Estimated by a model fitted to DFT

Within estimated hybrid DFT (HSE06), the (Cuᵢ–Re_{W}) defect complex in 2H-tungsten(IV) selenide is found to have a pairing energy (Re_{W}• + Cuᵢ• ⇌ (Re_{W}-Cuᵢ)••, positive if bound) of -0.39 eV. Bi on Si's site next to N on C's site in 4H-SiC (P63mc) was studied in ML-estimated hybrid DFT (HSE06) (remark: shallow levels aren't counted), where its ε(+2/0) − Ev equals 1.5 eV. The (Coᵢ–C_{Ge}) defect complex in diamond-cubic germanium was studied in ML-predicted hybrid DFT (HSE06), where its pairing energy (C_{Ge}× + Coᵢ• ⇌ (C_{Ge}-Coᵢ)•, positive if bound) equals -0.01 eV. Within ML-estimated DFT (r2SCAN), Co migration by the interstitial mechanism in Y2O3 (Ia-3) (bixbyite, charge +3) is found to have a migration barrier of 1.67 eV.